These notes report only estimates from a machine-learned model of what the named methods would give, not calculations or measurements. Some random noise has been added.

Evaluating the bulk-to-interface transfer energy (dopant energy at the best interface site minus that in the semiconductor) for Zn on the Si sublattice sitting between the Zr5Te4 film and the Si(110) surface (remark: an idealized interface) with ML-estimated DFT (r2SCAN) gives -1.57 eV.
Within ML-estimated DFT (r2SCAN), the segregation energy (dopant energy at the best interface site minus that inside the semiconductor) for one Cu atom in an interstitial position at the boundary between Si(110) and a film of Sr (fcc) (remark: an idealized interface) comes to -1.42 eV.
In this work, the dopant segregation energy (best interface site relative to the semiconductor interior, negative if the interface is preferred) for the S interstitial sitting between the Ta2C (relaxed from COD 8101059) film and the Si(100) surface (remark: an idealized interface) at the ML-estimated DFT (r2SCAN) level is about -3.0 eV.
For an interstitial Sc atom at the Si(110) face beneath a layer of TaRh3 (remark: an idealized interface), the ML-estimated DFT (r2SCAN) segregation energy (negative when the best interface site is more stable than a site inside the semiconductor) is about -2.74 eV.
The segregation energy (energy change on moving the dopant from inside the semiconductor to its most stable interface site) obtained with ML-estimated DFT (r2SCAN) for the Cr/Ge(100) heterointerface hosting Al on a host lattice site (remark: an idealized interface) is -0.3 eV.
Our ML-estimated DFT (r2SCAN) estimate of the segregation energy per atom (most stable interface position minus a position inside the semiconductor) for a single Al atom replacing Si in the interfacial region of Nb/Si(110) (remark: an idealized interface) is about -1.7 eV.
For interstitial Cl at the interface between TaGe2 and Si(110) (remark: an idealized interface), we find the ML-estimated DFT (r2SCAN) bulk-to-interface segregation energy to be -3.7 eV.
ML-estimated DFT (r2SCAN) predicts the best-site segregation energy for an extra vanadium atom between lattice sites at the interface of SiGe(110) with an overlayer of TiSi (FeB type) (remark: an idealized interface) to be about -2.7 eV.
As for an interstitial Zr atom at the interface of V on SiGe(110) (remark: an idealized interface), the segregation energy per dopant atom with ML-estimated DFT (r2SCAN) comes out at -3.3 eV.
If you need the interfacial segregation energy for the Zr_i defect sitting between the Nb5Si3 film and the Ge(111) surface (remark: an idealized interface), ML-estimated DFT (r2SCAN) gives -2.60 eV.
Within the ML-estimated DFT (r2SCAN) approximation, the segregation energy (negative when the best interface site is more stable than a site inside the semiconductor) for the Se-on-Si substitution placed at the YCu5-on-Si(100) interface (remark: an idealized interface) takes the value -2.4 eV.
Property: best-site segregation energy (interface minus semiconductor interior); system: a single W interstitial at the NbPt2/Si(110) interface (remark: an idealized interface); ML-estimated DFT (r2SCAN) value: -1.4 eV.
We report the ML-estimated DFT (r2SCAN) segregation energy (negative when the best interface site is more stable than a site inside the semiconductor) for the BaGe6/Si(110) heterointerface hosting the Au interstitial (remark: an idealized interface) as -3.07 eV.
For the Dy0.6Hf0.4O1.7/SiGe3(001) heterointerface hosting an extra Co atom between lattice sites (remark: an idealized interface; a learned potential made the glass), the ML-estimated DFT (r2SCAN) dopant segregation energy (positive if the dopant prefers the semiconductor interior to every interface site) is -1.6 eV.
If ML-estimated DFT (r2SCAN) is used for interstitial Nb at the boundary between Si(100) and a film of Ta0.7Ga0.3O2.2 (remark: an idealized interface; a learned potential made the glass), the resulting interfacial dopant segregation energy is about -0.2 eV.
Here the interface segregation energy (lowest-energy interface site minus semiconductor bulk site) for the PdGe/Ge(111) heterointerface hosting As on the Ge sublattice (remark: an idealized interface) is given by ML-estimated DFT (r2SCAN) as -1.2 eV.
In ML-estimated DFT (r2SCAN), the dopant segregation energy (best interface site relative to the semiconductor interior, negative if the interface is preferred) associated with the Al_i defect sitting between the CrGe film and the Si(111) surface (remark: an idealized interface) is -1.8 eV.
Result for interstitial Pd at the interface between MoSi2 and Ge(111) (remark: an idealized interface), ML-estimated DFT (r2SCAN) level, interface segregation energy: -2.09 eV.
